Surrogate-model predictions

Q: What does estimated r²SCAN+rVV10 give for Ca(111) on B-ended TaB2(0001) (aluminium diboride structure) (remark: this method has passed no lab check, and failed one on pairs that react)?
A: The work of separation (WoS) is 2.96 J m-2.

Task: estimate the estimated r²SCAN+rVV10 result for the RuAl(110)/TaC(001) interface (remark: this method has passed no lab check, and failed one on pairs that react).
Answer: work of separation (WoS) 3.1 J m-2

Task: estimate the estimated r²SCAN+rVV10 result for F-43m GaAs(100) on P63/mmc WSe2(0001).
Answer: work of interfacial separation 0.34 J m-2

Q: What does estimated r²SCAN+rVV10 give for Pnnm Pd2B(010) on a Pm-3m Ti3AlC(100) substrate?
A: The work of interfacial separation is 3.22 J m-2.